The (110) surface of Ho2Ni2Sn (P4/mbm) was studied in ML-BEEF-vdW, on RPBE's structures, where its S adsorption energy (BEEF-vdW) equals -2.79 eV.

the ZrNiPt₆ (201̄) surface (C2/m) was studied in ML-r²SCAN, where its ΔE_H₂O* (r2SCAN) equals -0.79 eV.

the Os₁₅PdSi₁₆ (31̄2̄1) surface (R3) was studied in ML-RPBE, where its E_ad of C using RPBE equals 2.15 eV.

Within an ML model of the study of adsorption in HSE06 (starting from r²SCAN+rVV10's structures), the LaMg₃Ti₅Pt₃ (111) surface (Fmm2) is found to have a ΔE_O* (HSE06) of -3.10 eV.

Within ML-RPBE, the (11-2) surface of Bi3InSe6 (Pm) is found to have an E_ad of H using RPBE of 0.52 eV.

the GaBO₃ (101̄4) surface (R3̄c) was studied in an ML model of the study of adsorption in HSE06 (starting from r²SCAN's structures), where its HSE06 adsorption energy of H₂O equals -1.13 eV.

Within an ML model of the study of adsorption in HSE06 (starting from r²SCAN's structures), the SrLa₃V₆Si₄Ge₁₂Pd₁₈ (0001) surface (P6̄m2) is found to have a ΔE_O* (HSE06) of -0.77 eV.

The (107) surface of Fe8Si2B3 (Pmmn) was studied in ML-r²SCAN, where its E_ads(H) from r2SCAN equals -0.73 eV.

Within an ML model of the study of adsorption in HSE06+D4 (starting from r²SCAN's structures), the Ba₄SbN₄ (123̄) surface (C2) is found to have a ΔE_H* (HSE06+D4) of -1.07 eV.

Within ML-RPBE, the PtSn₂ (010) surface (Cmmm) is found to have an E_ad of H using RPBE of 0.25 eV.

Within an ML model of the study of adsorption in HSE06+D4 (starting from r²SCAN's structures), the PbSn₂Te₃ (101̄0) surface (P321) is found to have a ΔE_O* (HSE06+D4) of 1.53 eV.

the Cu₂PoRh (110) surface (I2₁2₁2₁) was studied in an ML model of the study of adsorption in HSE06+D4 (starting from r²SCAN's structures), where its ΔE_ads(CO) at the HSE06-D4 level equals -1.84 eV.

Within an ML model of the study of adsorption in HSE06+D4 (starting from r²SCAN+rVV10's structures), the (201) surface of Ca2Pt4Cu3 (Cmce) is found to have a ΔE_O* (HSE06+D4) of 0.12 eV.

the SmPd₂Pb (110) surface (Fm3̄m) was studied in ML-RPBE, where its CH₃ adsorption energy (RPBE) equals 0.95 eV.

the TiFeMg₆ (201) surface (P4/mmm) was studied in ML-RPBE, where its E_ad of H using RPBE equals -0.54 eV.

Within ML-RPBE, the ScHfAu₄ (112̄) surface (C2/m) is found to have an E_ad of N using RPBE of -0.21 eV.

the Cu₅Si₃ (112̄0) surface (P6₃/mcm) was studied in ML-r²SCAN, where its E_ads(N) from r2SCAN equals -0.30 eV.

Within ML-r²SCAN, the (110) surface of Zr3HfC4 (P42/mcm) is found to have a ΔE_H₂O* (r2SCAN) of -0.60 eV.

The (121) surface of Cu4Ge (I4/m) was studied in ML-r²SCAN, where its ΔE_NH₃* (r2SCAN) equals -0.62 eV.

Within ML-RPBE, the Y₂₇ZnB₅₃ (101̄0) surface (P6̄m2) is found to have an OH adsorption energy (RPBE) of -2.27 eV.

Within an ML model of the study of adsorption in HSE06+D4 (starting from r²SCAN's structures), the (001) surface of Ca6Ag5 (I4/mmm) is found to have a ΔE_H* (HSE06+D4) of -0.65 eV.

Within ML-r²SCAN, the Nb₆W₃Ga (102̄) surface (P2₁/m) is found to have an E_ads(H) from r2SCAN of -1.14 eV.

The (211) surface of CaPd2Ga (Fm-3m) was studied in ML-RPBE, where its E_ad of H using RPBE equals -0.25 eV.

the perovskite DyCrO₃ (121) surface was studied in an ML model of the study of adsorption in HSE06 (starting from r²SCAN's structures), where its HSE06 adsorption energy of OH equals -0.47 eV.